Estimated by a model fitted to DFT

ML-r²SCAN+rVV10 run on Fm-3m KI(100) on P-3m1 SrZn2As2(0001) finished: ideal work of separation (W_sep) = 0.35 J/m^2
ML-r²SCAN+rVV10 run on InTe(111) [Fm-3m]/Bi2O2Te(103) [I4/mmm] interface (remark: this method failed a lab check: work of separation) finished: ideal work of separation (W_sep) = 0.63 J/m^2
ML-r²SCAN+rVV10 run on Pd4S(100) [P-42_1c]/AlP(110) [F-43m] interface (remark: this method failed a lab check: work of separation) finished: ideal work of separation (W_sep) = 2.59 J/m^2
ML-r²SCAN+rVV10 run on MgMoO4(110) [C2/m]/AgGaSe2(110) [I-42d] interface finished: ideal work of separation (W_sep) = 0.37 J/m^2
ML-r²SCAN+rVV10 run on Al(111) [Fm-3m]/TaIr3(110) [Pm-3m] interface finished: ideal work of separation (W_sep) = 5.1 J/m^2
ML-r²SCAN+rVV10 run on YGa2(11-20) [P6/mmm]/ThCl4(100) [I4_1/amd] interface (remark: this method failed a lab check: work of separation) finished: ideal work of separation (W_sep) = 0.45 J/m^2
ML-r²SCAN+rVV10 run on HfMo2(100) [Fd-3m]/V(110) [Im-3m] interface finished: ideal work of separation (W_sep) = 4.98 J/m^2
ML-r²SCAN+rVV10 run on MgF2(100) [P4_2/mnm]/SrMg2N2(0001) [P-3m1] interface finished: ideal work of separation (W_sep) = 0.67 J/m^2
ML-r²SCAN+rVV10 run on ZnS(110) [F-43m]/Sr2B2O5(101) [P2_1/c] interface finished: ideal work of separation (W_sep) = 0.68 J/m^2
ML-r²SCAN+rVV10 run on TiC(100) [Fm-3m]/ScAs(100) [Fm-3m] interface finished: ideal work of separation (W_sep) = 1.13 J/m^2
ML-r²SCAN+rVV10 run on CaCO3(10-11) [R-3c]/Li3PO4(110) [Pnma] interface finished: ideal work of separation (W_sep) = 1.1 J/m^2
ML-r²SCAN+rVV10 run on Fm-3m Ca(100) on Pnma YCuS2(100) (remark: this method failed a lab check: work of separation) finished: ideal work of separation (W_sep) = 1.2 J/m^2
ML-r²SCAN+rVV10 run on TaN(10-10) [P-62m]/SrO(100) [Fm-3m] interface (remark: this method failed a lab check: work of separation) finished: ideal work of separation (W_sep) = 1.9 J/m^2
ML-r²SCAN+rVV10 run on TiGe2(010) [Fddd]/Ag5SbS4(110) [Cmc2_1] interface (remark: this method failed a lab check: work of separation) finished: ideal work of separation (W_sep) = 1.17 J/m^2
ML-r²SCAN+rVV10 run on PtS(101) [P4_2/mmc]/SrMg2N2(10-11) [P-3m1] interface finished: ideal work of separation (W_sep) = 1.28 J/m^2
ML-r²SCAN+rVV10 run on Fd-3m ScNi2(100) on Pnma TiB(001) finished: ideal work of separation (W_sep) = 4.01 J/m^2
ML-r²SCAN+rVV10 run on Im-3m Mo(110) on Pm-3m LaZn(100) finished: ideal work of separation (W_sep) = 3.56 J/m^2
ML-r²SCAN+rVV10 run on CaTe(100) [Fm-3m]/HfS2(0001) [P-3m1] interface finished: ideal work of separation (W_sep) = 0.33 J/m^2
ML-r²SCAN+rVV10 run on P4/mmm MnPt(001) on Pnnm NiSb2(101) finished: ideal work of separation (W_sep) = 2.5 J/m^2
ML-r²SCAN+rVV10 run on YGe3(010) [Cmcm]/AlInAs2(100) [P-4m2] [zincblende (110)] interface (remark: this method failed a lab check: work of separation) finished: ideal work of separation (W_sep) = 1.48 J/m^2
ML-r²SCAN+rVV10 run on LaAlO3(10−10) (rhombohedral perovskite type)–Au(001) interface (remark: this method failed a lab check: a work of adhesion's change between two substrates) finished: separation work = 0.83 J/m^2
ML-r²SCAN+rVV10 run on Pn-3m Cu2O(110) on P-3m1 HfS2(0001) finished: ideal work of separation (W_sep) = 0.87 J/m^2
ML-r²SCAN+rVV10 run on NaLuS2(0001) [R-3m]/Bi2GeTe4(0001) [R-3m] interface finished: ideal work of separation (W_sep) = 0.37 J/m^2
ML-r²SCAN+rVV10 run on FeB(001) [Pnma]/Cu(100) [Fm-3m] interface finished: ideal work of separation (W_sep) = 3.2 J/m^2
ML-r²SCAN+rVV10 run on ThTe(100) [Pm-3m]/BiCuS2(001) [Pnma] interface (remark: this method failed a lab check: work of separation) finished: ideal work of separation (W_sep) = 3.41 J/m^2
ML-r²SCAN+rVV10 run on Im-3m Fe(110) on Fddd RuGa2(010) (remark: this method failed a lab check: work of separation) finished: ideal work of separation (W_sep) = 3.45 J/m^2
ML-r²SCAN+rVV10 run on Cu2GeTe3(101) [Imm2]/FeNi(001) [P4/mmm] interface finished: ideal work of separation (W_sep) = 2.42 J/m^2
ML-r²SCAN+rVV10 run on Nb3Se4(10-10) [P6_3/m]/SrGd2O4(001) [Pnma] interface (remark: this method failed a lab check: work of separation) finished: ideal work of separation (W_sep) = 1.58 J/m^2
ML-r²SCAN+rVV10 run on Ta2Si(211) [I4/mcm]/LiPd(0001) [P-6m2] interface finished: ideal work of separation (W_sep) = 3.72 J/m^2
ML-r²SCAN+rVV10 run on P63/mmc Ti2GaC(0001) on Pm-3m Na3OCl(100) (remark: this method failed a lab check: work of separation) finished: ideal work of separation (W_sep) = 2.78 J/m^2
ML-r²SCAN+rVV10 run on Ag(100) [Fm-3m]/NdNbO4(010) [C2/c] interface (remark: this method failed a lab check: work of separation) finished: ideal work of separation (W_sep) = 0.61 J/m^2
ML-r²SCAN+rVV10 run on NbN(10-10) [P-6m2]/Ta2C(01-11) [P-3m1] interface finished: ideal work of separation (W_sep) = 3.7 J/m^2